Machine-learning estimates, not calculations

ML-HSE06 run on beta-Si3N4 (P63/m), Mn at a Si site paired with Nb on the Si site (remark: shallow levels aren't counted) finished: transition level above valence band (-1/-2) = 4.08 eV
estimated HSE06 run on α-quartz SiO2, F on the O sublattice as a nearest neighbour of one O atom in an interstitial position (remark: shallow levels aren't counted) finished: 0/-1 level relative to the VBM = 2.4 eV
surrogate HSE06 run on monoclinic HfO2, Hf_O-Se_O pair (remark: shallow levels aren't counted) finished: ε(+6/+4) referenced to the valence band edge = 2.27 eV
ML-predicted HSE06 run on 4H-SiC, Al on C's site next to interstitial F (remark: shallow levels aren't counted) finished: thermodynamic charge transition level (+1/0) from the valence band = 1.29 eV